| Crystal | Space group | Functional | ε2^inter(1.25 eV) |
|---|---|---|---|
| Mg3Au4In | No. 71 | ML-DFT-r2SCAN | 37.1 |